# Surrogate-model predictions for known or invented materials (not first-principles results)

ML-r2SCAN run on Y2InGa (P4/mmm) finished: reflectance at the dip minimum = 56.1 %
ML-r2SCAN run on Ca2Fe7Ir2Pd26 (Immm) finished: reflectance at the dip minimum = 58.9 %
ML-r2SCAN run on Sr3Ir4Sn4 (I-43m) finished: reflectance at the dip minimum = 36.4 %
ML-r2SCAN run on ZnSiGePt (Cm) finished: reflectance at the dip minimum = 46.6 %
ML-r2SCAN run on Ag₃Mo₃Ru₄Pt₂ (P2/m) finished: reflectance at the dip minimum = 63.8 %
ML-r2SCAN run on Ag₂Ti₁₃ (I4) finished: reflectance at the dip minimum = 50.4 %
ML-r²SCAN+rVV10 run on LaRuGa₃ (I4mm) finished: reflectance at the dip minimum = 44.6 %
ML-r2SCAN run on Ti₃Nb₂V₃Ir₇W (P4̄3m) finished: reflectance at the dip minimum = 54.6 %
ML-r2SCAN run on Pt₂BN₂ (P6̄m2) finished: reflectance at the dip minimum = 30.9 %
ML-r2SCAN run on ScPt4ZnGa2 (R-3m) finished: reflectance at the dip minimum = 42.9 %
ML-r2SCAN run on CaAu₆Sn₄ (R3) finished: reflectance at the dip minimum = 65.1 %
ML-r²SCAN+rVV10 run on YAl₂GaGe₃ (I4mm) finished: reflectance at the dip minimum = 56.5 %
ML-r2SCAN run on Ti₄AuGeC₂ (P6̄m2) finished: reflectance at the dip minimum = 44.3 %
ML-r2SCAN run on Ba₂AuCa (P4/mmm) finished: reflectance at the dip minimum = 32.7 %
ML-r2SCAN run on Ta₂₈Al₇Zn₂Ir₃₅Pt (P4mm) finished: reflectance at the dip minimum = 46.8 %
ML-r2SCAN run on Ca₃P₃In₂Sn (P3m1) finished: reflectance at the dip minimum = 34.0 %
ML-r2SCAN run on HfZrTiAl (I-4m2) finished: reflectance at the dip minimum = 50.7 %
ML-r2SCAN run on Ca₃N₄Sn₄ (I4̄3m) finished: reflectance at the dip minimum = 25.1 %
ML-r2SCAN run on DyOsB₄ (Pbam) finished: reflectance at the dip minimum = 37.1 %
ML-r2SCAN run on La₄Ga₄Si₈Pd₃Au (R3m) finished: reflectance at the dip minimum = 50.4 %
ML-r2SCAN run on ScGa₂Sn₃Pd₅ (I4/mcm) finished: reflectance at the dip minimum = 51.7 %
ML-r2SCAN run on PtAu₂Sn₃ (R3̄c) finished: reflectance at the dip minimum = 66.2 %
ML-r2SCAN run on Zr₂CoRh (P4/mmm) finished: reflectance at the dip minimum = 42.7 %
ML-r2SCAN run on CeMg (Pm3̄m) finished: reflectance at the dip minimum = 50.0 %
ML-r2SCAN run on ordered Ta₀.₅Nb₀.₅Co₃ (P4/nbm) finished: reflectance at the dip minimum = 59.9 %
ML-r²SCAN+rVV10 run on YAgSb₂ (P4/nmm) finished: reflectance at the dip minimum = 44.7 %
ML-r2SCAN run on In2Ir4AgGe3 (P-4m2) finished: reflectance at the dip minimum = 45.6 %
ML-r2SCAN run on Sc₃Al₃Cr₂Co₄B₃ (P1̄) finished: reflectance at the dip minimum = 45.7 %
ML-r²SCAN+rVV10 run on Y2BiAs (R-3m) finished: reflectance at the dip minimum = 35.6 %
ML-r2SCAN run on FeTaPd2 (R3m) finished: reflectance at the dip minimum = 51.4 %
ML-r²SCAN+rVV10 run on CuSnHgGeTe₆ (Fddd) finished: reflectance at the dip minimum = 38.4 %
ML-r2SCAN run on Y₂PdIn (P4/mmm) finished: reflectance at the dip minimum = 42.8 %